crystal & functional & remark & ΔE$_v$ (Sr$_{0.5}$Pb$_{0.5}$TiO$_3$ relative to LaLuO$_3$) [eV] \\
\hline
Sr$_{0.5}$Pb$_{0.5}$TiO$_3$/LaLuO$_3$ heterostructure on a (001) PbHf$_{0.25}$Sn$_{0.75}$O$_3$ substrate & an ML model of a dielectric-dependent hybrid + spin-orbit coupling & this method failed a lab check & 0.53 \\